Machine-learning estimates, not calculations

Formula, Functional, Work of separation (WoS) [J/m2]
Pm-3m MgAg(100) on C2/m CuAl(001), surrogate r²SCAN+rVV10, 2.21
P4/mmm K2PdCl4(001) on Ibam Ba2ZnSb2(010), surrogate r²SCAN+rVV10, 0.47